# Approximate values from a learned model for real and hypothetical materials (not first-principles results)

Calculations on Zr3AlN4 (Immm) with ML-r2SCAN yield a dip reflectance of 21.9 %.
With ML-r2SCAN, we obtain for ScZrCu (Cmcm) a dip reflectance of 50.7 %.
With ML-r2SCAN, we obtain for Sc2HfRu3 (P-3m1) a dip reflectance of 38.1 %.
With ML-r2SCAN, we obtain for IrGa2Si2 (C2/m) a dip reflectance of 47.1 %.